According to ML-r2SCAN, In$_{9}$ScY$_{2}$ [P4/mmm] has a plasma frequency of 5.65 eV.

At the ML-r2SCAN level, Mg5In2Sn [I4/mmm] shows a plasma frequency of 7.35 eV.

At the ML-r²SCAN+rVV10 level, MnZn$_{2}$CuSe$_{4}$ [I$\bar{4}$2m] shows a plasma frequency of 2.42 eV.

According to ML-r2SCAN, IrRu$_{2}$Ba$_{3}$O$_{9}$ [R$\bar{3}$m] has a plasma frequency of 0.96 eV.

According to ML-r2SCAN, ScIn$_{11}$Si$_{9}$Ir$_{17}$ [C2] has a plasma frequency of 2.48 eV.

According to ML-r²SCAN+rVV10, Hf$_{2}$BiSe$_{6}$ [C2/m] has a plasma frequency of 2.00 eV.

According to ML-r2SCAN, manganese aluminum germanide [Pnma] has a plasma frequency of 3.30 eV.

At the ML-r²SCAN+rVV10, from the Fermi surface level, CeCl2F4 [P2/m, #10] shows a mean plasma frequency of 1.98 eV.

At the ML-r²SCAN, from the Fermi surface level, AgCu$_{4}$Nd [F$\bar{4}$3m] shows a mean plasma frequency of 3.33 eV.

According to ML-r2SCAN, AlZrSc$_{2}$ [I4/mmm] has a plasma frequency of 2.79 eV.

According to ML-r2SCAN, W$_{2}$RhNiNb$_{2}$Ta$_{2}$ [I4/mmm] has a plasma frequency of 3.99 eV.

At the ML-r2SCAN level, Al$_{2}$Zn$_{9}$Sr$_{3}$ [Immm] shows a plasma frequency of 4.28 eV.